{"formula": "Sr2Ag2TeOF2", "sg": "P4mm", "xc": "ML-DFT (r2SCAN)", "effective g_33 along the optimum direction [mV m/N]": 11}
{"formula": "Sc2Ag2O2SeS", "sg": "P4mm", "xc": "ML-DFT (r2SCAN)", "effective g_33 along the optimum direction [mV m/N]": 28}
{"formula": "SrVTeO6", "sg": "P312", "xc": "ML-r2SCAN and HSE06", "effective g_33 along the optimum direction [mV m/N]": 23}
{"formula": "CuSc5S8", "sg": "F-43m", "xc": "ML-DFT (r2SCAN)", "effective g_33 along the optimum direction [mV m/N]": 8}
{"formula": "CuY5S8", "sg": "F-43m", "xc": "ML-DFT (r2SCAN)", "effective g_33 along the optimum direction [mV m/N]": 13}
{"formula": "FeCr2TeS3", "sg": "Cm", "xc": "ML-r2SCAN+U and HSE06", "effective g_33 along the optimum direction [mV m/N]": 20}
{"formula": "CrNb3(PO4)6", "sg": "R3", "xc": "ML-r2SCAN+U and HSE06", "effective g_33 along the optimum direction [mV m/N]": 17}
{"formula": "ordered AgAlTe1.5Se0.5", "sg": "C2", "xc": "ML-r2SCAN+rVV10 and r2SCAN", "effective g_33 along the optimum direction [mV m/N]": 42}
{"formula": "ordered Zn0.25Cd0.75Te0.5Se0.5", "sg": "P3m1", "xc": "ML-r2SCAN+rVV10 and r2SCAN", "effective g_33 along the optimum direction [mV m/N]": 43}
{"formula": "GaAu3C2N6", "sg": "P213", "xc": "ML-DFT (r2SCAN)", "effective g_33 along the optimum direction [mV m/N]": 11}
{"formula": "Ba2MoO4(TeO3)", "sg": "P21", "xc": "ML-DFT (r2SCAN)", "effective g_33 along the optimum direction [mV m/N]": 52}
{"formula": "La2HgSiS4", "sg": "Pmn21", "xc": "ML-DFT (r2SCAN)", "effective g_33 along the optimum direction [mV m/N]": 74}
{"formula": "K6MgO4", "sg": "P63mc", "xc": "ML-DFT (r2SCAN)", "effective g_33 along the optimum direction [mV m/N]": 40}
{"formula": "SrZn2(BO3)2", "sg": "I-42m", "xc": "ML-r2SCAN and HSE06", "effective g_33 along the optimum direction [mV m/N]": 67}
{"formula": "La2Na2O2SeS", "sg": "P4mm", "xc": "ML-DFT (r2SCAN)", "effective g_33 along the optimum direction [mV m/N]": 36}
{"formula": "ZnGaAlTe3S", "sg": "P1", "xc": "ML-r2SCAN+rVV10 and r2SCAN", "effective g_33 along the optimum direction [mV m/N]": 26}
{"formula": "ordered Cs0.5Rb0.5Au", "sg": "P1", "xc": "ML-DFT (r2SCAN)", "effective g_33 along the optimum direction [mV m/N]": 114}
{"formula": "Sr2MnAl3O8", "sg": "P21", "xc": "ML-r2SCAN+U and HSE06", "effective g_33 along the optimum direction [mV m/N]": 77}
{"formula": "Ca11Ga14O32", "sg": "C2", "xc": "ML-DFT (r2SCAN)", "effective g_33 along the optimum direction [mV m/N]": 24}
{"formula": "BaZnSiO4 (barium zinc orthosilicate)", "sg": "P212121", "xc": "ML-DFT (r2SCAN)", "effective g_33 along the optimum direction [mV m/N]": 16}
{"formula": "ordered AgAlTe1.5S0.5", "sg": "C2", "xc": "ML-r2SCAN+rVV10 and r2SCAN", "effective g_33 along the optimum direction [mV m/N]": 53}
{"formula": "LiCoS2", "sg": "I-42d", "xc": "ML-r2SCAN and HSE06", "effective g_33 along the optimum direction [mV m/N]": 47}
{"formula": "Mg3Cu3(WO4)4", "sg": "P1", "xc": "ML-r2SCAN+U and HSE06", "effective g_33 along the optimum direction [mV m/N]": 35}
{"formula": "ScSiO3F", "sg": "P-62c", "xc": "ML-DFT (r2SCAN)", "effective g_33 along the optimum direction [mV m/N]": 28}
{"formula": "Sr11Al14O32", "sg": "C2", "xc": "ML-DFT (r2SCAN)", "effective g_33 along the optimum direction [mV m/N]": 40}
{"formula": "V2ZnGaO6", "sg": "C2", "xc": "ML-r2SCAN+U and HSE06", "effective g_33 along the optimum direction [mV m/N]": 40}
{"formula": "TiAlZnN3", "sg": "Cc", "xc": "ML-DFT (r2SCAN)", "effective g_33 along the optimum direction [mV m/N]": 45}
{"formula": "SrSbAsO6", "sg": "P312", "xc": "ML-DFT (r2SCAN)", "effective g_33 along the optimum direction [mV m/N]": 19}
{"formula": "MgFeS2", "sg": "I-42d", "xc": "ML-r2SCAN and HSE06", "effective g_33 along the optimum direction [mV m/N]": 64}
{"formula": "Sr2FeAl3O8", "sg": "P21", "xc": "ML-r2SCAN+U and HSE06", "effective g_33 along the optimum direction [mV m/N]": 120}
{"formula": "TeGe3O9", "sg": "Cc", "xc": "ML-DFT (r2SCAN)", "effective g_33 along the optimum direction [mV m/N]": 53}
{"formula": "Zn2SO4(TeO3)", "sg": "P21", "xc": "ML-DFT (r2SCAN)", "effective g_33 along the optimum direction [mV m/N]": 119}